Machine-learning estimates, not calculations

{"formula": "tetragonal NbTe4(100)/orthorhombic V3B4(110)", "xc": "estimated r2SCAN+rVV10", "W_sep [J/m²]": 1.29}
{"formula": "Pnma LaGaO3(110) on Pmc21 AlInN2(010) [wurtzite (10-10)]", "xc": "estimated r2SCAN+rVV10", "W_sep [J/m²]": 1.69}
{"formula": "tetragonal InGaP2(112) [zincblende (110)]/tetragonal CuGaSe2(110)", "xc": "estimated r2SCAN+rVV10", "W_sep [J/m²]": 1.47}
{"formula": "I41md NbAs(103) on P63mc CdSe(11-20)", "xc": "estimated r2SCAN+rVV10", "remark": "this method failed a lab check: work of separation", "W_sep [J/m²]": 0.68}
{"formula": "Fm-3m CeO2(110) on I4/mmm Ba2ZrO4(001)", "xc": "estimated r2SCAN+rVV10", "W_sep [J/m²]": 0.86}
{"formula": "Pbam Y4C5(100) on P63/mmc Ru(0001)", "xc": "estimated r2SCAN+rVV10", "W_sep [J/m²]": 2.34}
{"formula": "F-43m TmNiSb(100) on I-42d CuAlTe2(001)", "xc": "estimated r2SCAN+rVV10", "W_sep [J/m²]": 1.85}
{"formula": "TiO2-terminated cubic perovskite-type BaTiO3(001)/Pt(111) interface", "xc": "estimated r2SCAN+rVV10", "remark": "this method failed a lab check: a work of adhesion's change between two substrates", "W_sep [J/m²]": 1.36}